Rh$_{2}$TcTi$_{3}$ (P4/mmm); ML-r2SCAN; G-modulus 77 GPa
GaLa$_{10}$Ru$_{4}$Sn (Pnma); ML-r2SCAN; G-modulus 17 GPa
Al$_{4}$HfNb$_{6}$ (R$\bar{3}$m); ML-r2SCAN; G-modulus 60 GPa
Ba2Ca3Zn2 (Cmmm); ML-r2SCAN; G-modulus 9 GPa
SrAs2 (Fd-3m); ML-r2SCAN; G-modulus 16 GPa
Mn4CoNiPt6 (R3m); ML-r2SCAN; G-modulus 84 GPa
BiCuPtS$_{2}$ (Cmc2$_{1}$); ML-r2SCAN; G-modulus 33 GPa
BeNi7Ge8(BO3)16 (R-3); ML-r2SCAN+U; G-modulus 116 GPa
AgIn5Te4S4 (P-42m); ML-r2SCAN+rVV10; G-modulus 14 GPa
potassium selenide (K$_{2}$Se) (Fm$\bar{3}$m); ML-r2SCAN; G-modulus 9 GPa
Au$_{4}$Mg$_{3}$Zn$_{2}$ (P$\bar{3}$m1); ML-r2SCAN; G-modulus 25 GPa
B$_{3}$Ga$_{4}$Ge$_{2}$ (P$\bar{6}$2m); ML-r2SCAN; G-modulus 44 GPa
K$_{2}$Li$_{2}$Se$_{11}$Sn$_{4}$Zr (Cc); ML-r2SCAN; G-modulus 11 GPa
K2SrF4 (Pbam); ML-r2SCAN+rVV10; G-modulus 18 GPa
Ni$_{2}$SiZr (P6$_{3}$/mmc); ML-r2SCAN; G-modulus 96 GPa
La2Ag12Al5 (R-3m); ML-r2SCAN; G-modulus 33 GPa